Estimated by a model fitted to DFT

| Crystal | Functional | Remark | Work of separation [J/m²] |
|---|---|---|---|
| Pm-3m LaZn(110) on P3121 BeF2(10-11) | ML-predicted r2SCAN+rVV10 | this method failed a lab check: work of separation | 1 |
| trigonal Ta₂C(0001) deposited on rhombohedral RbTmO₂(10-11) | ML-predicted r2SCAN+rVV10 | this method failed a lab check: work of separation | 0.8 |
| cubic NdSe(100) deposited on cubic antiperovskite Ca₃PN(100) | ML-predicted r2SCAN+rVV10 | this method failed a lab check: work of separation | 1.1 |
| Fm-3m LaTe(100) on P4/nmm LaOF(001) | ML-predicted r2SCAN+rVV10 | this method failed a lab check: work of separation | 1 |